Surrogate-model predictions

Formula  Symmetry  System  Functional  Result
cubic Y2O3  Ia-3  Zn_Y-Zr_Y complex  ML-HSE06  reaction energy gain for Zn_Y(+1) + Zr_Y(+1) → Zn_Y–Zr_Y(+2) 0.1 eV
zinc-blende ZnS  -  Ga_i with charge +1  surrogate r2SCAN  migration barrier 1 eV
fluorite CeO2  -  nearest-neighbour configuration of the Ge_Ce substitutional defect and a single N atom replacing O  ML-predicted HSE06  binding energy (positive if they attract) (between neutral defects) 0.71 eV
cuprite Cu2O  -  Si on O's site next to Te on O's site  estimated HSE06  binding energy evaluated at mid-gap 0.32 eV